Machine-learning estimates (not first-principles results)

Ni2Pd7Te (nickel palladium telluride) (C2/m, #12) / ML-r²SCAN / absorptive part of the interband relative permittivity at 1.25 eV 40
Mg2P3SbSi2 (C2, #5) / ML-r²SCAN+rVV10 and r²SCAN / highest thickness-shear piezoelectric coupling K² 1 %